Machine-learned estimates follow: all values approximate what the named method would give, and none is a calculation or measurement. Some random noise has been added.

The work of separation obtained with ML-r²SCAN+rVV10 for the RuAl(110)/VC(001) junction incorporating 0.33 ML of Mg (remark: this method has passed no lab check, and failed one on pairs that react) is 1.6 J/m2.
For the impurity-modified work of separation for a layer of Mo(110) on a substrate of Mo2N(001) with 10.2 atoms/nm² of F sandwiched between them (remark: this method has passed no lab check, and failed one on pairs that react), the ML-r²SCAN+rVV10 value is about 1.6 J/m2.
The ML-r²SCAN+rVV10 result for the interfacial work of separation of a layer of Ag(111) on a substrate of OsO2(101) with an amount of F equivalent to 3/4 ML sandwiched between them (remark: this method has passed no lab check, and failed one on pairs that react) is 2.4 J/m2.
For the Rh(111)/WO3(010) junction incorporating 9.0 atoms of C per square nanometre (remark: not checked against measurements), the ML-DFT-r2SCAN relaxed work of separation (cost per unit area of detaching the film, with the impurity on the more favourable face) is about 0.5 J/m2.
We consider Pb(001)/TaSi2(10-11) with Cl at 10.8 atoms per nm² between film and substrate (remark: not checked against measurements), for which the ML-DFT-r2SCAN relaxed work of separation is about 0.2 J/m2.
In this work, the interfacial work of separation for the Ta(110)-on-YTaO4(010) interface carrying F at an areal density of 7.5 nm^-2 (remark: this method failed a lab check: a work of adhesion's change between two substrates) at the ML-r²SCAN+rVV10 level is about 1.51 J/m2.
With the ML-DFT-r2SCAN functional, the work of separation (relaxed, with the impurity staying on whichever surface gives the lower energy) for a layer of Ba(110) on a substrate of B-terminated VB2(0001) with F at 8.0 atoms per nm² sandwiched between them (remark: not checked against measurements) works out to about 2.4 J/m2.
For the interface between Cd(0001) and B-terminated AlB2(0001) containing 3.7 O atoms per square nanometre (remark: this method has passed no lab check, and failed one on pairs that react), the work of separation after relaxation expected from ML-r²SCAN+rVV10 is 1.0 J/m2.
Density functional theory with ML-r²SCAN+rVV10 puts the work of separation (relaxed separated slabs minus the joined interface, per unit area, with the impurity on its preferred side) for Rh(001) on polar orthorhombic hafnia-structured HfO2(100) with 7.9 atoms of C per square nanometre between them (remark: this method failed a lab check: a work of adhesion's change between two substrates) at about 0.7 J/m2.
ML-DFT-r2SCAN puts the relaxed work of separation (impurity left on the energetically preferred surface) for an overlayer of In(101) on TiO2-terminated SrTiO3(001) with 6.6e14 N atoms per square centimetre at the buried interface (remark: not checked against measurements) at 0.7 J/m2.
ML-DFT-r2SCAN puts the relaxed separation work for the interface between Mg(0001) and B-terminated MgB2(0001) containing P at a coverage of 0.57 ML (remark: not checked against measurements) at about 1.67 J/m2.
Estimated relaxed film-substrate work of separation for the TiN(001)-on-Y2O3(110) interface carrying 5.1e14 H atoms per square centimetre (remark: not checked against measurements) (ML-DFT-r2SCAN): 0.8 J/m2.
For Pd(001) on rutile-structured TiO2(110) with Cl at an areal density of 11.8 nm^-2 where the two meet (remark: this method failed a lab check: a work of adhesion's change between two substrates), ML-r²SCAN+rVV10 gives the film-substrate work of separation (including relaxation, with the impurity remaining on the surface where it is more stable) as 0.55 J/m2.
Our ML-DFT-r2SCAN estimate of the work of separation after relaxation for Cu(001)/B-terminated TaB2(0001) with N impurities at 5.3e14 cm⁻² between film and substrate (remark: not checked against measurements) is 2.1 J/m2.
The ML-r²SCAN+rVV10 number for the impurity-modified work of separation of the Au(111)/Ti-terminated PbTiO3(100) interface after the addition of Si at 3.1 atoms per nm² (remark: this method failed a lab check: a work of adhesion's change between two substrates) is 1.50 J/m2.
The ML-DFT-r2SCAN functional places the relaxed separation work (lower of the values for leaving the impurity on the film or on the substrate) for a film of Sn(100) on MoO2(-101) with P at a dose of 9.2e14 cm^-2 at the interface (remark: not checked against measurements) at 0.4 J/m2.
Using ML-r²SCAN+rVV10, we find that the relaxed work of adhesion for a layer of Pt(111) on a substrate of Al2SiO5(001) with 11.4 atoms of F per square nanometre sandwiched between them (remark: this method failed a lab check: a work of adhesion's change between two substrates) is about 1.1 J/m2.
